Surrogate-model predictions

monoclinic HfO₂ [P2₁/c], nearest-neighbor La_{Hf}–Fᵢ pair
functional: ML-estimated HSE06
binding energy (positive if they attract) (Fermi level at the host's own trapped hole's level): 1.34 eV